ML-r²SCAN gives BaMg2(VO4)2 (R-3) a highest polar longitudinal optical phonon frequency of 950 1/cm.
ML-r²SCAN predicts that Ca2PdZn3 (Fmmm) has an imaginary part of the dielectric constant due to interband transitions at 1.5 eV of 13.6.
ML-r2SCAN+rVV10 shifted to the HSE06 gap gives Rb2PtS2 (Immm) a predicted E_onset − E_g of 0.766 eV.
ML-r²SCAN gives CsNaBiAuSe4 (C2/m) (at 300 K) a median speed of heat-carrying phonons of 1.28 km s⁻¹.
ML-r2SCAN+rVV10 with HSE06 band edges gives a CsO(011)/PbI2(0001) [4H polytype] stack a barrier height for electrons going from PbI2 to CsO of 2.94 eV.
ML-r2SCAN+rVV10 with HSE06 band edges gives a SrBi2Ta2O9(110)/monoclinic Ga2O3(100) stack a barrier height for electrons going from Ga2O3 to SrBi2Ta2O9 of -0.06 eV.
ML-r2SCAN+rVV10 shifted to the HSE06 gap gives C22H22I2Se2 (P-1) a photovoltaic efficiency limit of a 0.5 μm film from direct optical transitions of 1.3 %.
ML-r²SCAN gives Ca4Cu3SiO9 (P63mc) an electronic polarizability volume of 24.9 Å³ per formula unit.